# Approximate values from a learned model for materials that may not exist (not simulated directly)

ML-r2SCAN+rVV10 gives monolayer PtSe2 on HfSiS a Wad (unrelaxed) of 0.3 J/m2.